Estimated by a model fitted to DFT

- Ga$_{4}$GeO$_{8}$(001) (C2/m)/LaCuO$_{2}$(11-20) (R-3m) junction: estimated r2SCAN+rVV10 work per unit area to separate the interface into two free surfaces 1.45 J/m2
- tungsten disilicide (110) (I4/mmm)/holmium arsenide (100) (Fm-3m) junction: estimated r2SCAN+rVV10 work per unit area to separate the interface into two free surfaces 1.9 J/m2
- I-42m Cu2WS4(001) on R-3m B6O(01-12): estimated r2SCAN+rVV10 work per unit area to separate the interface into two free surfaces 1.26 J/m2
- I4/mcm Ir3Si(001) on Pm-3m YZn(100): estimated r2SCAN+rVV10 work per unit area to separate the interface into two free surfaces 4.84 J/m2
- tantalum(110) (Im-3m)/beryllium(0001) (P6$_{3}$/mmc) junction: estimated r2SCAN+rVV10 work per unit area to separate the interface into two free surfaces 4.3 J/m2
- niobium(100) (Im-3m)/diplatinum silicide (101) (I4/mmm) junction: estimated r2SCAN+rVV10 work per unit area to separate the interface into two free surfaces 4.12 J/m2
- F-43m BP(110) on Pnma LaGaO3(001): estimated r2SCAN+rVV10 work per unit area to separate the interface into two free surfaces 1.66 J/m2
- zirconium(10-10) (P6$_{3}$/mmc)/Nb$_{3}$Se$_{4}$(10-10) (P6$_{3}$/m) junction: estimated r2SCAN+rVV10 work per unit area to separate the interface into two free surfaces 2.17 J/m2
- tin diselenide (0001) (P-3m1)/hafnium oxide (10-1) (P2$_{1}$/c) junction: estimated r2SCAN+rVV10 work per unit area to separate the interface into two free surfaces 0.41 J/m2
- germanium(110) (Fd-3m)/potassium telluride (111) (Fm-3m) junction: estimated r2SCAN+rVV10 work per unit area to separate the interface into two free surfaces 0.33 J/m2
- LuPd(110) (Pm-3m)/platinum(110) (Fm-3m) junction: estimated r2SCAN+rVV10 work per unit area to separate the interface into two free surfaces 4.76 J/m2
- zinc fluoride (110) (P4$_{2}$/mnm)/tin dioxide (101) (P4$_{2}$/mnm) junction: estimated r2SCAN+rVV10 work per unit area to separate the interface into two free surfaces 1.76 J/m2
- strontium hafnate (010) (Pnma)/germanium telluride (100) (Fm-3m) junction: estimated r2SCAN+rVV10 work per unit area to separate the interface into two free surfaces 0.99 J/m2
- P63/mmc Co(0001) on Pm-3m PrCd(100): estimated r2SCAN+rVV10 work per unit area to separate the interface into two free surfaces 3.38 J/m2
- Cmcm TiSi2(021) on Pm-3m Cu3Au(110): estimated r2SCAN+rVV10 work per unit area to separate the interface into two free surfaces 3.09 J/m2
- dimolybdenum boride (001) (I4/mcm)/YGe(001) (Cmcm) junction: estimated r2SCAN+rVV10 work per unit area to separate the interface into two free surfaces 2.84 J/m2